Estimates, from a fitted model

Columns: ML-estimated band gap [electronvolts]; ML-estimated hardness [gigapascals]
Ag0.35Bi0.275In0.275I2 1.88, 0.67
K2Zn0.9Hg2.1Ge2Se8 2.06, 1.5
FeCrCa3O6 (R-3c) 1.88, 8
Zn0.88Be0.12Te 2.51, 1.7
Ca2SnO3F2 4.73, 4.5
Fe0.1OPb0.9 1.90, 2.1
GaN0.73As0.27 1.55, 11
Co2ZnS2O2 1.38, 6.4
Y0.01Tb0.99CrO3 3.21, 13
CsSn0.11Ge0.89Br3 2.36, 0.74
SnAg2CaSe4 1.29, 1.2
GdZn0.4Co0.6CuS3 1.56, 3.2
KCu0.8Ag0.2C2 3.26, 2.7
ZrBa2Se2O2 (I4/mmm) 2.07, 3.8
YKTe4Si 1.56, 1.8
W7Ba2HO14 0.60, 11